Surrogate-model predictions

At the ML-HSE level, the S_O–Sc_Hf complex in ferroelectric orthorhombic HfO2 shows a complex binding energy for S_O (q = 0) + Sc_Hf (q = -1) ⇌ (S_O-Sc_Hf) (q = -1) (> 0 is attractive) of 0.22 eV.